Surrogate-model predictions

{"compound": "tungstenite (WS2)", "space_group": "P63/mmc", "system": "Ag atom occupying a W site next to an O_S substitution", "method": "ML-estimated HSE06", "remark": "shallow levels aren't counted", "position of the -2/-3 level above the VBM [eV]": 1.41}
{"compound": "monoclinic HfO2", "space_group": "P21/c", "system": "K_Hf substitution paired with a F_i interstitial", "method": "ML-HSE06", "remark": "shallow levels aren't counted", "energy of the -2/-4 transition above the valence band top [eV]": 2.51}
{"compound": "beta-Ga2O3", "space_group": "C2/m", "system": "F_i interstitial beside Cd at a Ga site", "method": "estimated HSE06", "remark": "shallow levels aren't counted", "0/-1 level, VBM-referenced [eV]": 1.25}
{"compound": "baddeleyite (ZrO2)", "system": "H interstitial beside Si in place of one O atom", "method": "ML-estimated HSE06", "remark": "shallow levels aren't counted", "transition level above valence band (+7/+5) [eV]": 2.02}
{"compound": "zinc-blende GaAs", "system": "N on As's site next to W on Ga's site", "method": "surrogate HSE06", "remark": "shallow levels aren't counted", "transition level above valence band (+1/0) [eV]": 0.94}
{"compound": "rhombohedral LaAlO3", "system": "complex of germanium at an aluminum site and silicon in place of one oxygen atom", "method": "surrogate HSE06", "remark": "shallow levels aren't counted", "transition level above valence band (+3/+1) [eV]": 2.33}
{"compound": "low quartz (SiO2)", "system": "Fe-on-Si substitution adjacent to a single C atom replacing O", "method": "estimated HSE06", "remark": "shallow levels aren't counted", "(0/-1) level measured from the valence band maximum [eV]": 4.37}
{"compound": "zinc-blende InP", "space_group": "F-43m", "system": "substitutional Ti on the In site immediately neighbouring a single Li interstitial", "method": "ML-predicted HSE06", "remark": "shallow levels aren't counted", "ε(+2/+1) − E_V [eV]": 0.67}